Crystal  Space group  Theory  Remark  Result
In2Se5Sn  P1  ML-r2SCAN  -  valence-band hole effective mass 1.2 mₑ
Al(111) on MoSi2(110)  -  ML-r²SCAN+rVV10  this method failed a lab check  work of separation 2.7 J/m2